Rough figures, taken from calculations and perturbed at random

crystal  space group  system  functional  remark  result
InGaAs2  -  F on interstitial sites [-1], ordered zinc-blende  approximate r2SCAN  The lowest form's or the saddle's largest moves, in the smaller cell and then in HSE06, add up to over 0.8 Å, so HSE06's value is less sure  energy barrier for diffusion (excluding formation) (within the (0 0 1) plane) 0.22 eV
GaN  -  Ar in interstitial configuration in the 0 charge state, wurtzite  approximate r2SCAN  -  migration barrier (within the (0 0 1) plane) 0.89 eV
diamond  -  complex of an Al atom occupying a C site and Be replacing a C atom  approximate HSE06  -  binding energy when E_F lies at the valence band's top 5.29 eV
HfZrO4  Pc  Ta occupying one Hf site and H at an interstitial site on neighbouring sites, an ordered alloy  approximate HSE06  -  binding energy for Ta_Hf(0) + H_i(-1) → Ta_Hf–H_i(-1) 0.47 eV
low quartz (SiO2)  -  interstitial Na atom and Hf on the Si sublattice side by side  approximate HSE06  the host may rearrange around Hf_Si–Na_i(-1)  +1/-1 ionization level above the VBM 6.01 eV
β-Ga2O3  -  N on O's site next to a vacancy of Ga  approximate HSE06  N_O–v_Ga can rearrange into a lower defect; v_Ga(+1) can rearrange into a lower defect; the host may rearrange around v_Ga(+1); v_Ga can rearrange into a lower defect  binding energy (positive if they attract) (N_O(+2) + v_Ga(+1) → N_O–v_Ga(+3)) 5.53 eV
hafnon (HfSiO4)  -  lanthanum in place of one hafnium atom next to a hydrogen interstitial  approximate HSE06  -  association energy for La_Hf(0) + H_i(+1) → La_Hf–H_i(+1) 0.52 eV
bixbyite In2O3  -  substitutional Al on the In site and the Al_In substitutional defect side by side  approximate HSE06  -  binding energy (positive if they attract) (Al_In(0) + Al_In(0) → Al_In–Al_In(0)) -0.15 eV
Sc2O3  Ia-3  Mg on the Sc site paired with a Sc vacancy in the -4 charge state, bixbyite  approximate r2SCAN  The guest and the vacancy have formal charges of one sign, so they may repel, and be kept together only by the definition  hopping barrier for long-range diffusion (in all three dimensions) 1.86 eV
ZnTe  F-43m  N on Te's site next to a vacancy of Zn  approximate HSE06  N_Te–v_Zn can rearrange into a lower defect  binding energy (positive if they attract) (between neutral defects) -0.15 eV
zinc-blende GaP  F-43m  Mg substituting for Ga and the V_P defect side by side  approximate HSE06  v_P can rearrange into a lower defect  binding energy with pair and constituents neutral 2.41 eV
alpha-Al2O3  R-3c  1NN complex of C on the O sublattice with C on the O sublattice  approximate HSE06  C_O–C_O(+8) may not be converged; the host may rearrange around C_O–C_O(+8); C_O(+4) may not be converged; a level of C_O–C_O may be missing  energy released by the reaction C_O(+4) + C_O(+4) → C_O–C_O(+8) -1.91 eV
cubic BN  -  nearest-neighbor pair of a H_i interstitial and a C_N substitution  approximate HSE06  -  energy gain upon C_N(-1) + H_i(+1) → C_N–H_i(0) 2.21 eV
Si-I  -  nearest-neighbor pair of Se on the Si site and Au on the Si site  approximate HSE06  -  transition level above valence band (0/-1) 0.82 eV
W  Im-3m  vacancy-mediated tin diffusion, bcc, on W's site, paired with a vacancy of W  approximate r2SCAN  -  long-range migration barrier (in all three dimensions) 2.76 eV
cuprite Cu2O  -  interstitial H atom immediately neighbouring Na occupying one Cu site  approximate HSE06  -  (+1/0) level measured from the valence band maximum 0.77 eV